A fitted model's guesses for possibly hypothetical materials (not first-principles results):

According to ML-r²SCAN+U, with HSE06's ε∞, MnCu4O8 (space group R-3m) has a static dielectric constant ε_0 of 13.4.

According to ML-DFT-HSE06, BiH₂PSr₄ (space group P2/m, No. 10) has an estimated bandgap energy of 1.45 eV.

According to ML-DFT-r2SCAN, SrZrB2O6 (space group R-3) has a shear modulus G of 50 GPa.

At the ML-DFT-r2SCAN level, Ca2LuNbO6 (space group P21/c) shows an estimated bandgap energy of 3.84 eV.